Estimates, from a fitted model

# ML-estimated forbidden gap [electron-volts]; ML-estimated melting point [K]; ML-estimated compression modulus [GPa]
AuCl₁.₂Br₁.₈ 1.7, 380, 14
Ag₄HgS₇Ti₂ (Cc) 1.4, 990, 51
Ga₀.₈In₀.₂P 2.2, 1500, 80
KAs3(TeO6)2 4.0, 970, 42
Ca₄P₃ 1.5, 1800, 53
Cl₂Ge₄H₈O 4.6, 310, 11
Cs₀.₆K₀.₄GdS₂ 3.7, 1800, 44
CsYCuSe2S 1.5, 1300, 37
Cs₄Sr₀.₇₅Hg₀.₂₅Se₄HO₀.₅ (P2₁/c) 1.8, 830, 16
BiCsO₂ 2.9, 1000, 24
Bi₃NdS₆ 0.9, 1300, 51
Ag₂Se₄SiSr 1.6, 1200, 45
Ag₂BaGeTe₄ 0.9, 1000, 30
La₀.₀₆Sc₁.₉₄O₃ (R3̄c) 6.0, 2600, 180
Al₀.₁Cd₀.₈₉Sb₀.₁₁Se₀.₉ 1.6, 1300, 50
Mg₉.₅Ca₀.₅Si₃H₄O₁₈ (Pnn2) 6.9, 1600, 110
K0.94Rb0.06ReO4 4.4, 840, 22
Hf0.25Sn0.75O2 4.2, 2200, 210
AgCdGaSe₃ (Cm) 1.6, 1200, 52
CoSb0.1Ta1.9O5.85N0.1 3.0, 1900, 200
Ca₈.₀₀₇Ge₂.₀₄₃Bi₇.₉₄₉Se₂₁.₆S₂.₄ 0.8, 1200, 45
Cs₀.₉₂K₀.₀₈CuZrS₃ 1.4, 1400, 41
Na₀.₅₂K₀.₄₈Ag₂PS₄ 2.9, 970, 44
BaSe₄Y₂ 2.3, 1800, 55